Rough figures, taken from calculations and perturbed at random

monoclinic HfO2 (space group P21/c), one Mg atom in place of a host Hf atom with the Sn_Hf substitutional defect as its nearest neighbour
functional: approximate HSE06
remark: the host may rearrange around Mg_Hf–Sn_Hf(+2); the host may rearrange around Mg_Hf–Sn_Hf(+1); a lower state of Mg_Hf–Sn_Hf(+1) may be missing
+2/+1 thermodynamic level (from VBM): -0.12 eV